Calculated results with some random noise added

## low quartz (SiO2), nearest-neighbour pair of F occupying one O site and C on the Si sublattice
approximate HSE06 results
remark: the host may rearrange around F_O(0)
binding energy with pair and constituents neutral: 2.64 eV